# Values estimated by a neural network for real and hypothetical materials (not first-principles results)

We ran ML-r²SCAN on the (0 0 1) facet of Sc$_{6}$CsTe$_{8}$ (space group Pmma) and found that its adsorption energy of N by r2SCAN is 0.42 eV. We ran ML-HSE06 with spin–orbit coupling on the GaAs$_{1-x}$Sb$_{x}$ (x = 0.25)/In$_{0.1875}$Ga$_{0.8125}$As$_{0.25}$P$_{0.75}$ heterojunction, pseudomorphic on GaAs(001) (remark: this method failed a lab check) and found that its hole barrier from the first layer into the second is 0.65 eV. We ran ML-r²SCAN on Sc2Cr3Si4 (space group P41212) and found that its formation energy is -0.54 eV/atom. We ran ML-r2SCAN with HSE06 band edges on the interface between PdSn$_{4}$ and AlN(000$\bar{1}$) (remark: this method failed a lab check) and found that its electron barrier is 2.96 eV. We ran ML-HSE06 with spin–orbit coupling on InAs0.0625P0.9375/GaP on GaSb(001) (remark: this method failed a lab check) and found that its electron barrier from the first layer into the second is -0.09 eV. We ran ML-r2SCAN+rVV10 with HSE06 band edges on cubic La$_{2}$O$_{3}$(110)/HfSe$_{2}$(0001) and found that its valence offset (film less substrate) is -0.14 eV. When amorphous P$_{0.75}$B$_{0.25}$O$_{x}$N$_{y}$ (N/(N+O) = 0.08) is calculated with ML-r²SCAN (remark: a learned potential made the glass), the static dielectric constant is 4.76. We ran ML-r2SCAN with HSE06 band edges on the interface between Zr$_{3}$Ga$_{2}$ and Si(110) (remark: this method failed a lab check) and found that its electron barrier is 0.31 eV.